Estimates for ideal, clean interfaces

{"formula": "palmierite-type Sr3V2O8(0001)/cubic MgAl2O4(111) interface", "xc": "surrogate r2SCAN+rVV10", "interfacial work of separation [J m-2]": 2.63}
{"formula": "cubic YbHg(110)/cuprite Cu2O(110) interface", "xc": "surrogate r2SCAN+rVV10", "remark": "this method failed a lab check: work of separation", "interfacial work of separation [J m-2]": 2.83}